Approximate values: calculated results with some random noise added.

As for the chlorine–hydrogen complex (Cl_O–Hᵢ) in baddeleyite (ZrO₂), the metastable Ec − ε(1+/0) with approximate HSE comes out at about 1.61 eV.
In the approximate r²SCAN description of aluminum in nickel at 650 K, the grain boundary segregation energy for the lowest-energy site is -0.2 eV.
Method: approximate r²SCAN+rVV10 with HSE06 band edges; property: valence-band edge of the bottom layer above that of the top layer; structure: a vertical MoₓW₁₋ₓTe₂ (x = 0.25)/SnS heterostructure of monolayers (remark: this method failed a lab check: barrier for holes); value: about -0.6 eV.
Evaluating the ΔE_seg (AlAs bulk → interface) for a substitutional Cd impurity (Al or Ga site) at the AlAs/GaAs(001) interface (incorporated dose: 1.56x10^14 at/cm2) with approximate r²SCAN gives about 0.0 eV.
In this work, the grain boundary segregation energy for the lowest-energy site for palladium in tungsten at 400 K at the approximate r²SCAN level is -2.0 eV.
Approximate HSE predicts the binding energy Eb (positive = bound) for V_Ga⁰ + V_O²⁺ -> (V_Ga–V_O)²⁺ for a gallium–oxygen divacancy (V_Ga–V_O) in InGaZnO₄ (No. 10, atomically ordered alloy) (remark: the host may rearrange around v_Ga–v_O(+2); a lower state of v_Ga–v_O(+2) may be missing; the host may rearrange around v_Ga(0); v_Ga can rearrange into a lower defect) to be 1.58 eV.
Density functional theory with approximate HSE puts the partitioning energy (bulk Ge minus bulk Si₀.₂₅Ge₀.₇₅) for Zn_Ge or Zn_Si at the Ge/Si₀.₂₅Ge₀.₇₅(001) heterointerface (incorporated dose: 1.59x10^14 at/cm2) (remark: the alloy is an ordered stand-in) at about -0.2 eV.
